# Learned estimates of DFT results for known or invented materials

Ti2SO7 [R3, #146], niobium incorporated on the titanium sublattice by ML-HSE06 (remark: further charges may be stable) -> transition level above valence band (0/-1) 3.86 eV
wakefieldite (yttrium orthovanadate), vanadium antisite on the yttrium site by ML-r2SCAN with HSE06 band edges (remark: further charges may be stable) -> transition level above valence band (0/-1) 3.83 eV
WSeS (tungsten sulfoselenide) [P-6m2, #187], vanadium incorporated on the tungsten sublattice by ML-r2SCAN+rVV10 with HSE06 band edges (remark: further charges may be stable) -> transition level above valence band (0/-1) 0.12 eV
Ag2In2Te3S [C2, #5], indium antisite on the tellurium site by ML-r2SCAN with HSE06 band edges (remark: further charges may be stable) -> transition level above valence band (0/-1) 0.86 eV
CsErP2O7 [P21/c, #14], boron incorporated on the cesium sublattice by ML-r2SCAN with HSE06 band edges (remark: further charges may be stable; 4f levels left out) -> transition level above valence band (0/-1) 5.44 eV
KGaGeS4 [P21, #4], promethium incorporated on the potassium sublattice by ML-r2SCAN+rVV10 with HSE06 band edges (remark: further charges may be stable; 4f levels left out) -> transition level above valence band (0/-1) 3.10 eV
Be2ZnSiS4 [I-42m, #121], vacancy on the beryllium sublattice by ML-DD-RSH-CAM (remark: further charges may be stable) -> transition level above valence band (0/-1) 0.73 eV
ZnGa2O4 [Fd-3m], Li on Zn's site by ML-DD-RSH-CAM (remark: further charges may be stable) -> transition level above valence band (0/-1) 1.82 eV
Ca3Al2Si3O12 [Ia-3d, #230], platinum incorporated on the oxygen sublattice by ML-DD-RSH-CAM (remark: further charges may be stable) -> transition level above valence band (0/-1) 6.64 eV
Mg2SiO4 (magnesium orthosilicate) [P-3m1, #164], carbon incorporated on the oxygen sublattice by ML-HSE06 (remark: further charges may be stable) -> transition level above valence band (0/-1) 3.66 eV
Mg3In2Se6 [R3], Se on In's site by ML-HSE06 (remark: further charges may be stable) -> transition level above valence band (0/-1) 1.13 eV
Be3FeB6C8Se2 [P-3m1, #164], fluorine incorporated on the carbon sublattice by ML-HSE06 (remark: further charges may be stable) -> transition level above valence band (0/-1) 1.03 eV